Crystal & Symmetry & Functional & Longitudinal d$_{max}$ [pC/N] \\
\hline
Ba$_4$ZnCdTe$_2$O$_{12}$ & R3 & ML-r2SCAN meta-GGA & 4.4 \\
Gd$_3$YO$_6$ & Cmc2$_1$ & ML-r²SCAN and HSE06 & 3.6 \\
Ca$_3$As$_4$ & Fdd2 & ML-r²SCAN+rVV10 and r²SCAN & 3.4 \\
BaSr$_3$Te$_4$Ru$_4$O$_{24}$ & P312 & ML-r2SCAN meta-GGA & 2.1 \\
melilite-type Pr$_2$Be$_2$SiO$_7$ & - & ML-r2SCAN meta-GGA & 2.4 \\
Na$_{14}$V$_2$SiIrO$_{16}$ & F-43m & ML-r²SCAN+U and HSE06 & 4.7 \\
Cu$_6$Si$_5$Pd$_4$Rh$_6$S$_{11}$ & P3 & ML-r2SCAN meta-GGA & 5.9 \\
BaSrAg2Se2F2 & P4mm & ML-r2SCAN meta-GGA & 2.6 \\
Nowotny chimney-ladder Tc$_4$Si$_7$ & - & ML-r2SCAN meta-GGA & 4.4 \\
Sr3CrO6 & Cmc21 & ML-r2SCAN meta-GGA & 1.6 \\
La$_3$B$_2$Mo$_2$Rh$_3$O$_{18}$ & P6$_3$ & ML-r2SCAN meta-GGA & 6.5 \\
CaAu2GeSe3S & P1 & ML-r²SCAN+rVV10 and r²SCAN & 33.5 \\
Cu2MgHgS4 & I-42m & ML-r2SCAN meta-GGA & 8.9 \\
Sr$_5$TaCr$_2$Fe$_3$Si$_2$O$_{21}$ & P1 & ML-r²SCAN+U and HSE06 & 8.4 \\
BaTiCuWO$_6$ & F-43m & ML-r2SCAN meta-GGA & 6.8 \\
Cu$_4$TeP$_{10}$ & R3m & ML-r2SCAN meta-GGA & 2.0 \\
BiCrO$_3$ & R3m & ML-r2SCAN meta-GGA & 40.2 \\
AgCd$_2$GaSe$_4$ & I-42m & ML-r2SCAN meta-GGA & 5.4 \\
Li$_2$Y$_2$Zn$_2$NiSn$_6$O$_{19}$ & P222$_1$ & ML-r²SCAN+U and HSE06 & 0.6 \\
Te3B7O13Br & F-43c & ML-r²SCAN+U and HSE06 & 6.3 \\
KAgSnS$_3$ & Pc & ML-r²SCAN and HSE06 & 10.9 \\
Sc$_2$S$_3$ & Cc & ML-r²SCAN+rVV10 and r²SCAN & 4.9 \\
Sb$_2$Te$_3$As$_2$Se$_3$ & R3m & ML-r2SCAN meta-GGA & 29.0 \\
GeRuS & Pmn2$_1$ & ML-r2SCAN meta-GGA & 2.5 \\
PrTa$_7$O$_{19}$ & P-6c2 & ML-r²SCAN and HSE06 & 0.6 \\
CaZnSi$_2$As$_4$ & I-4 & ML-r2SCAN meta-GGA & 24.1 \\
BaSrMgMoO$_6$ & F-43m & ML-r2SCAN meta-GGA & 4.2 \\
Be$_2$Ge$_2$As$_3$P & C2 & ML-r2SCAN meta-GGA & 1.3 \\
Sr$_2$SiSe$_2$S & Cmc2$_1$ & ML-r2SCAN meta-GGA & 7.0 \\
hexagonal Ho3CuSnSe7 & P63 & ML-r2SCAN meta-GGA & 18.3 \\
ZnGa2SeS3 & P1 & ML-r2SCAN meta-GGA & 1.7 \\